Surrogate-model predictions

TiAl(101) grown on CsS(101) was studied in ML-predicted r2SCAN+rVV10 (remark: this method failed a lab check: work of separation), where its work of separation (WoS) equals 2.36 J m⁻².